Machine-learning estimates, not calculations

formula & method & remark & W_sep [J/m2] \\
\hline
MoSi2(101)/Mo2B(101) junction & ML-predicted r²SCAN+rVV10 & - & 4.2 \\
Pd4S(100)/Pd7Se2(10-1) junction & ML-predicted r²SCAN+rVV10 & - & 2.9 \\
Ti3AlN(100)/AlInP2(100) [zincblende (110)] junction & ML-predicted r²SCAN+rVV10 & this method failed a lab check: work of separation & 1.8 \\
Pnma MoGe2(001) on P63/mmc Nb2GaC(0001) & ML-predicted r²SCAN+rVV10 & - & 4.2 \\
Li3N(10-10)/orthorhombic CsPbBr3(010) junction & ML-predicted r²SCAN+rVV10 & - & 0.9 \\
P4/mmm NbRu(101) on P6/mmm YSi2(10-10) & ML-predicted r²SCAN+rVV10 & - & 3.4 \\
Pbam Y4C5(010) on P63mc MgTe(10-10) & ML-predicted r²SCAN+rVV10 & this method failed a lab check: work of separation & 1.1 \\
P63/mmc Ti(0001) on P2/c ScNbO4(010) & ML-predicted r²SCAN+rVV10 & this method failed a lab check: work of separation & 2.9 \\
TiAl(001)/AgScSe2(0001) junction & ML-predicted r²SCAN+rVV10 & this method failed a lab check: work of separation & 2.3 \\
PbI2(0001) [4H polytype]/CsCuO(110) junction & ML-predicted r²SCAN+rVV10 & - & 0.2 \\
In(101)/V3B2(201) junction & ML-predicted r²SCAN+rVV10 & - & 2.4 \\
Nb3B4(001)/RbSmSe2(10-14) junction & ML-predicted r²SCAN+rVV10 & this method failed a lab check: work of separation & 1.6 \\
Pm-3m YZn(110) on P4mm BaTiO3(110) & ML-predicted r²SCAN+rVV10 & this method failed a lab check: work of separation & 1.9 \\
BaNb4O6(100)/TaRu(110) junction & ML-predicted r²SCAN+rVV10 & - & 4 \\
DyCl3(001)/MoO3(100) junction & ML-predicted r²SCAN+rVV10 & - & 0 \\
PrCd(111)/Ca5P3O12F(0001) junction & ML-predicted r²SCAN+rVV10 & this method failed a lab check: work of separation & 1.3 \\
MgCu2(100)/Ta3Al2C(100) junction & ML-predicted r²SCAN+rVV10 & - & 3.6 \\
Ir(001) bonded to Re-terminated ReB2(0001) & ML-predicted r²SCAN+rVV10 & this method has passed no lab check, and failed one on pairs that react & 6.2 \\
Ni5Ge3(110)/Co2Si(100) junction & ML-predicted r²SCAN+rVV10 & - & 4.4 \\
MoB(001)/SrGa4(112) junction & ML-predicted r²SCAN+rVV10 & - & 2.6 \\
PtSe2(0001)/LaCd(100) junction & ML-predicted r²SCAN+rVV10 & - & 2.4 \\
TbTe(100)/PbBr2(100) junction & ML-predicted r²SCAN+rVV10 & this method failed a lab check: work of separation & 0.7 \\
NbB(010)/trigonal GeO2(01-11) junction & ML-predicted r²SCAN+rVV10 & this method failed a lab check: work of separation & 3.5 \\
LaGa2(0001)/SiS2(100) junction & ML-predicted r²SCAN+rVV10 & this method failed a lab check: work of separation & 1.6 \\
CaO2(001)/SrMg2N2(0001) junction & ML-predicted r²SCAN+rVV10 & - & 1.9 \\
Rh2P(111)/Ca2ZnN2(110) junction & ML-predicted r²SCAN+rVV10 & this method failed a lab check: work of separation & 1.8 \\
Cmcm Pd3S(001) on Pm-3n Nb3Pt(110) & ML-predicted r²SCAN+rVV10 & - & 4.3 \\
ZrSiSe(001)/LiPb(11-20) junction & ML-predicted r²SCAN+rVV10 & - & 0.6 \\
HoTl(111)/ThRh3(111) junction & ML-predicted r²SCAN+rVV10 & - & 3.2 \\
Pm-3m YMg(100) on Fd-3m LaRu2(111) & ML-predicted r²SCAN+rVV10 & - & 2.5 \\
TbHg(100)/MgSe(100) junction & ML-predicted r²SCAN+rVV10 & this method failed a lab check: work of separation & 1.3 \\
Im-3m W(100) on Immm LiC(011) & ML-predicted r²SCAN+rVV10 & this method failed a lab check: work of separation & 2.7 \\